Estimates for ideal, clean interfaces

ML-r2SCAN+rVV10 gives Sc (0001) in contact with N-terminated Ti3AlN (111) (remark: this method has passed no lab check, and failed one on pairs that react) a reversible work per unit area to separate the interface into two free surfaces of 3.8 J m-2.

ML-r2SCAN+rVV10 gives an Im-3m Nb (110)/I4_1/a CaMoO4 (001) junction (remark: this method failed a lab check: work of separation) a work per unit area to separate the interface into two free surfaces of 2.4 J m-2.